Q: What does ML-r2SCAN give for CoCu₇ [Fm-3m]?
A: The bulk modulus is 165 GPa.